Estimated by a model fitted to DFT

YGe(010)/GaF3(10-14) by ML-estimated r2SCAN+rVV10 (remark: this method failed a lab check: work of separation) -> ideal work of separation (W_sep) 2.4 J/m²
Pm-3m PrHg(110) on P6/mmm VB2(10-12) by ML-estimated r2SCAN+rVV10 -> ideal work of separation (W_sep) 2.6 J/m²
Ta(110)/Bi2Se3(0001) by ML-estimated r2SCAN+rVV10 (remark: this method failed a lab check: work of separation) -> ideal work of separation (W_sep) 2.8 J/m²
Im-3m Li(110) on Fm-3m Li2O(111) by ML-estimated r2SCAN+rVV10 (remark: this method failed a lab check: work of separation) -> ideal work of separation (W_sep) 0.4 J/m²
MgCu2(100)/ScAlN2(010) [wurtzite (10-10)] by ML-estimated r2SCAN+rVV10 (remark: this method failed a lab check: work of separation) -> ideal work of separation (W_sep) 2.2 J/m²
TiGa3(001)/TaN(10-10) [P-62m] by ML-estimated r2SCAN+rVV10 -> ideal work of separation (W_sep) 3.8 J/m²
K(110)/W-terminated WC(0001) stack by ML-estimated r2SCAN+rVV10 (remark: this method has passed no lab check, and failed one on pairs that react) -> separation work 1 J/m²
Sr2Nb5O9(001)/Ba3TiS5(001) by ML-estimated r2SCAN+rVV10 (remark: this method failed a lab check: work of separation) -> ideal work of separation (W_sep) 0.9 J/m²
Bi3Se4(0001)/Fe(110) by ML-estimated r2SCAN+rVV10 -> ideal work of separation (W_sep) 2.4 J/m²
TbMg(110)/YAg(100) by ML-estimated r2SCAN+rVV10 -> ideal work of separation (W_sep) 2 J/m²
Bi2Te2Se(0001)/cubic C(110) by ML-estimated r2SCAN+rVV10 -> ideal work of separation (W_sep) 0.9 J/m²
NiTe2(0001)/GaP(111)B by ML-estimated r2SCAN+rVV10 (remark: this method failed a lab check: work of separation) -> ideal work of separation (W_sep) 0.6 J/m²
LiPd(0001)/SiO2(101) [P41212] by ML-estimated r2SCAN+rVV10 (remark: this method failed a lab check: work of separation) -> ideal work of separation (W_sep) 3 J/m²
Pt3Si(110)/MnPd(001) by ML-estimated r2SCAN+rVV10 -> ideal work of separation (W_sep) 4 J/m²
Ir(100)/ScB12(100) by ML-estimated r2SCAN+rVV10 -> ideal work of separation (W_sep) 5.5 J/m²
I4/mmm ZrAl3(001) on Fd-3m ZrMo2(100) by ML-estimated r2SCAN+rVV10 -> ideal work of separation (W_sep) 3.7 J/m²
hexagonal Co(10-10)/MgCu2(100) by ML-estimated r2SCAN+rVV10 -> ideal work of separation (W_sep) 3 J/m²
P-3m1 MgAl2C2(0001) on Pm-3m KZnF3(100) by ML-estimated r2SCAN+rVV10 -> ideal work of separation (W_sep) 1.4 J/m²
Pm-3m ZrRu(100) on I4/mmm MoSi2(110) by ML-estimated r2SCAN+rVV10 -> ideal work of separation (W_sep) 4.6 J/m²
hexagonal NbN(10-10)/LuMg(100) by ML-estimated r2SCAN+rVV10 -> ideal work of separation (W_sep) 3.4 J/m²
TaN(10-11) [P-62m]/MgPd(110) by ML-estimated r2SCAN+rVV10 -> ideal work of separation (W_sep) 2.4 J/m²
ZrMo2(100)/Cs(100) by ML-estimated r2SCAN+rVV10 -> ideal work of separation (W_sep) 0.9 J/m²
LaCuO3(11-20)/Ir2Si(001) by ML-estimated r2SCAN+rVV10 -> ideal work of separation (W_sep) 2.7 J/m²
Pd7Se2(10-1)/V3Si(100) by ML-estimated r2SCAN+rVV10 -> ideal work of separation (W_sep) 4.2 J/m²